Estimates from a network trained on simulations for known or invented materials (not first-principles results)

With ML-r2SCAN meta-GGA, we obtain for the Si2Se5 (10-14) surface (space group R-3m) a work function of 5.4 eV.
Calculations on the Co2AlSb (001) surface (space group P4/mmm) with ML-r2SCAN meta-GGA yield a work function of 4.5 eV.
With ML-r2SCAN meta-GGA, we obtain for the Sn12Pt6RhPb3Au2 (2-1-15) surface (space group P-3) a work function of 4.3 eV.
With ML-r2SCAN meta-GGA, we obtain for the GaIr3O8 (101) surface (space group Immm) a work function of 5.8 eV.
Calculations on the LiAg5Cd4 (010) surface (space group P-1) with ML-r2SCAN meta-GGA yield a work function of 4.2 eV.
With ML-r2SCAN meta-GGA, we obtain for the Sr2AuGa4Al3 (112) surface (space group P-4m2) a work function of 3.8 eV.
With ML-r2SCAN meta-GGA, we obtain for the ScPt2Be3 (20-21) surface (space group P6/mmm) a work function of 4.2 eV.
With ML-r2SCAN meta-GGA, we obtain for the (001) surface of SnWO3 (space group C2) a work function of 4.0 eV.
With ML-r²SCAN+rVV10, we obtain for the (100) surface of MgPd2Si (space group Pnma) a work function of 3.7 eV.
Calculations on the (013) surface of V8Si3Te7 (space group Amm2) with ML-r2SCAN meta-GGA yield a work function of 4.8 eV.
Calculations on the HfGa7Sb8 (110) surface (space group F-43m) with ML-r²SCAN+rVV10 yield a work function of 4.5 eV.
Calculations on the (001) surface of YPd2Si2 (space group I4/mmm) with ML-r2SCAN meta-GGA yield a work function of 3.0 eV.